# Learned estimates of DFT results (not first-principles results)

tetragonal Sc₂In₃AgCo₂ (P4̄m2) was studied in ML-r2SCAN, where its longitudinal sound velocity equals 4.52 km/s.

Within ML-r2SCAN, tetragonal MgTi₇V₄₀Pt₁₆ (P4mm) is found to have a longitudinal sound velocity of 5.60 km/s.

Ba4ScCuW2O12 (P4/mmm) was studied in ML-r2SCAN, where its longitudinal sound velocity equals 5.61 km/s.

orthorhombic Mg₃AlGa₂Cu₂Ni (Amm2) was studied in ML-r2SCAN, where its longitudinal sound velocity equals 5.33 km/s.

Within ML-r2SCAN, orthorhombic YMg₇Zr₂Ga₄Ir₂ (Cmmm) is found to have a longitudinal sound velocity of 5.05 km/s.

Within ML-r2SCAN, Sc3Co4Zn2 (P-3m1) is found to have a longitudinal sound velocity of 5.15 km/s.

Within ML-r2SCAN+U, FeTiSnO6 (P2) is found to have a longitudinal sound velocity of 7.43 km/s.

Within ML-r2SCAN, YIr2Si (I41/amd) is found to have a longitudinal sound velocity of 4.90 km/s.

Within ML-r2SCAN, orthorhombic BaRhPdAl₅ (Imm2) is found to have a longitudinal sound velocity of 4.99 km/s.

Within ML-r2SCAN, tetragonal Co₅CuGa₂ (I4/mmm) is found to have a longitudinal sound velocity of 5.66 km/s.

Within ML-r2SCAN, hexagonal MnIn₆Si₂ (P6̄2m) is found to have a longitudinal sound velocity of 3.38 km/s.

Within ML-r2SCAN+rVV10, triclinic C₁₂H₂₂N₂O₂S₂ (P1̄) is found to have a longitudinal sound velocity of 3.78 km/s.

rhombohedral Zr₆ZnO (R3̄) was studied in ML-r2SCAN, where its longitudinal sound velocity equals 5.09 km/s.

Within ML-r2SCAN, orthorhombic InGa₂Co₆As₃ (Pmmm) is found to have a longitudinal sound velocity of 5.28 km/s.

orthorhombic Li₂MgSiS₄ (Pmn2₁) was studied in ML-r2SCAN+rVV10, where its longitudinal sound velocity equals 5.94 km/s.

Within ML-r2SCAN, Dy4AsPS2 (P2/m) is found to have a longitudinal sound velocity of 4.86 km/s.